Neural-network predictions for real and hypothetical materials (not first-principles results).

KTa25Te6S4 (P4); ML-r2SCAN+rVV10; formation energy per atom -0.44 eV per atom
orthorhombic Sc2Te3(001) on top of post-perovskite CaPtO3(110); ML-r2SCAN+rVV10 (remark: this method failed a lab check); work of interfacial separation 1.85 J m-2
Co3Ir2Ga4Al (R-3m), (10-10) face; ML-r²SCAN; surface energy 1.76 J m-2
Mn2Pd4W5Se5 (I-43m), (211) surface; ML-r²SCAN; surface energy 0.98 J m-2
film of Mg(0001) on TiO2-terminated SrTiO3(001) (cubic perovskite structure); ML-r2SCAN+rVV10 with HSE06 band edges; n-type Schottky barrier -0.05 eV
Ba2TiGe2Pd3Rh (C2/m); ML-r²SCAN; formation energy per atom -0.67 eV per atom
ScVO4 (I4_1), (110) face; ML-r²SCAN; surface energy 0.74 J m-2
Ra2Hf2S6 (P-1), (001) surface; ML-r2SCAN+rVV10; ionization energy 4.76 eV
SrAg2F4 (I4_1/a); ML-HSE; high-frequency dielectric constant ε_∞ 2.66
melt-quenched amorphous Mg30Ti9.3B4.9O55.8; ML-r2SCAN+rVV10 (remark: a learned potential made the glass); formation energy E_f -2.99 eV per atom
SrZn2As2 (P-3m1), Zn on Sr's site; ML-DD-RSH-CAM (remark: further charges may be stable); transition level ε(0/1−) measured from the VBM 0.80 eV
Fd-3m Si(110) on Fm-3m ThGe(100); ML-r2SCAN+rVV10 (remark: this method failed a lab check); work of interfacial separation 1.97 J m-2
fcc Pt, single hafnium impurity atom; ML-r²SCAN; heat of solution ΔH_sol from the pure element -4.50 eV
cubic LaPd3(111) on top of hexagonal SrAgP(10-12); ML-r2SCAN+rVV10 (remark: this method failed a lab check); work of interfacial separation 1.81 J m-2
Ba3AlSb3 (Cmce), Sb_{i} center, optimal growth conditions for forming the defect; ML-r2SCAN+rVV10 with HSE06 band edges (remark: further charges may be stable); formation energy with the Fermi level at midgap 1.79 eV
ordered Cd0.75Zn0.25Se (P-43m), Li_{Zn} center; ML-HSE (remark: further charges may be stable); transition level ε(0/1−) measured from the VBM 0.07 eV
Ce(001) on TiO2(001) (brookite structure); ML-r2SCAN+rVV10 with HSE06 band edges; n-type Schottky barrier 0.21 eV
interface of GaP0.4375As0.5625 with GaP0.125As0.875, (110) orientation, at the in-plane lattice constant of GaAs0.25P0.75; ML-HSE06 + spin-orbit coupling (remark: this method failed a lab check); hole barrier from GaAs0.5625P0.4375 into GaAs0.875P0.125 -0.23 eV
Rb3GePSe7 (P-1), F on Se's site; ML-r2SCAN+rVV10 with HSE06 band edges (remark: further charges may be stable); transition level ε(0/1−) measured from the VBM 1.35 eV
Na3Ag3Sb2 (R-3m); ML-HSE; high-frequency dielectric constant ε_∞ 12.4
LaFe2AuSi (I4mm); ML-r²SCAN; predicted band-gap energy 0.00 eV
WGa31Sn8Sb16Bi8 (Cm); ML-HSE; predicted band-gap energy 0.12 eV
bilayer of Mg3Si4Se10(SeH)2; ML-r2SCAN+rVV10 (remark: this method failed a lab check); interlayer separation energy 0.227 J m-2
Mg2Ti2Ru (I4/mmm), (101) face; ML-r²SCAN; surface energy 1.71 J m-2